| Compound | Space group | Case | Functional | Remark | Result |
|---|---|---|---|---|---|
| tetragonal CuCoMg2 | #123 | - | ML-r2SCAN | - | maximum local magnetic moment 1.50 μ_B |
| trigonal Mo2VInO8 | #164 | - | ML-r²SCAN+U | - | mh* (ab plane) 5.3 m_e |
| La2Si2GeSb5Pd6 | P-4m2 | - | ML-r2SCAN | - | C11 141 GPa |
| hexagonal La2Mn2Si3Au10(10-12) surface | #194 | - | ML-r2SCAN | - | average surface stress (fxx + fyy)/2 (positive in tension) 1.16 N/m |
| Ca2NiCuC | P4/mmm | - | ML-r2SCAN | - | colour parameter L* 75.9 |
| anti-Ruddlesden–Popper Bi2Ca4O | - | Sn_Bi | ML-r²SCAN+rVV10 with HSE06 band edges | further charges may be stable | transition level ε(0/1-) measured down from the CBM 1.31 eV |
| cubic SnCrOs2(210) surface | #225 | - | ML-r2SCAN | - | average surface stress (fxx + fyy)/2 (positive in tension) 2.26 N/m |
| tetragonal Bi2Fr3H3SeF10 | #82 | - | ML-r2SCAN | - | C33 37 GPa |